Q: What does ML-r²SCAN give for ZnTi4As3 (P63/mmc)?
A: The D(EF) is 0.596 per eV per atom.

Task: estimate the ML-r²SCAN result for BiNb2Al3 (P4/mmm).
Answer: D(EF) 0.489 per eV per atom